amorphous Sr83As17 oxide | ML-r²SCAN with HSE06's shift (remark: a learned potential made the glass; this method failed a lab check) | estimated optical band gap Eg from the Tauc plot: 3.87 eV
amorphous Hf42As38Y20 oxynitride with 24% N | ML-r²SCAN with HSE06's shift (remark: a learned potential made the glass; this method failed a lab check) | estimated optical band gap Eg from the Tauc plot: 3.79 eV
Al₀.₉Ti₀.₁O₀.₉₂₆N₀.₄₁₆ glass | ML-r²SCAN with HSE06's shift (remark: a learned potential made the glass; this method failed a lab check) | estimated optical band gap Eg from the Tauc plot: 3.74 eV
amorphous Zr52Co29Y11Hf8 oxide | ML-r²SCAN with HSE06's shift (remark: a learned potential made the glass; this method failed a lab check) | estimated optical band gap Eg from the Tauc plot: 4.36 eV
amorphous Al46Nb24Mg16Hf14 oxide | ML-r²SCAN with HSE06's shift (remark: a learned potential made the glass; this method failed a lab check) | estimated optical band gap Eg from the Tauc plot: 4.52 eV
amorphous Y48Al24Hf17Ta11 oxide | ML-r²SCAN with HSE06's shift (remark: a learned potential made the glass; this method failed a lab check) | estimated optical band gap Eg from the Tauc plot: 5.26 eV
amorphous Si33Ge7Te60 | ML-r²SCAN with HSE06's shift (remark: a learned potential made the glass; this method failed a lab check) | estimated optical band gap Eg from the Tauc plot: 1.10 eV
41.8Ga₂O₃–58.2TiO₂ glass (mol%) | ML-r²SCAN with HSE06's shift (remark: a learned potential made the glass; this method failed a lab check) | estimated optical band gap Eg from the Tauc plot: 4.26 eV
71HfO₂–29La₂O₃ glass (mol%) | ML-r²SCAN with HSE06's shift (remark: a learned potential made the glass; this method failed a lab check) | estimated optical band gap Eg from the Tauc plot: 5.43 eV
67.7WO₃–7.5Al₂O₃–12.9SiO₂–11.8BaO glass (mol%) | ML-r²SCAN with HSE06's shift (remark: a learned potential made the glass; this method failed a lab check) | estimated optical band gap Eg from the Tauc plot: 4.31 eV
amorphous Ge26La7Si4Te63 | ML-r²SCAN with HSE06's shift (remark: a learned potential made the glass; this method failed a lab check) | estimated optical band gap Eg from the Tauc plot: 0.66 eV
56.1SiO₂–15.8Li₂O–15.1B₂O₃–12.9P₂O₅ glass (mol%) | ML-r²SCAN with HSE06's shift (remark: a learned potential made the glass; this method failed a lab check) | estimated optical band gap Eg from the Tauc plot: 7.51 eV
amorphous Si67Co27Zr6 oxynitride with 44% N | ML-r²SCAN with HSE06's shift (remark: a learned potential made the glass; this method failed a lab check) | estimated optical band gap Eg from the Tauc plot: 3.78 eV
amorphous Hf73Si27 oxide | ML-r²SCAN with HSE06's shift (remark: a learned potential made the glass; this method failed a lab check) | estimated optical band gap Eg from the Tauc plot: 5.72 eV
60Ta₂O₅–40HfO₂ glass (mol%) | ML-r²SCAN with HSE06's shift (remark: a learned potential made the glass; this method failed a lab check) | estimated optical band gap Eg from the Tauc plot: 4.72 eV
amorphous Si45Zr44Fe6Ta5 oxide | ML-r²SCAN with HSE06's shift (remark: a learned potential made the glass; this method failed a lab check) | estimated optical band gap Eg from the Tauc plot: 5.21 eV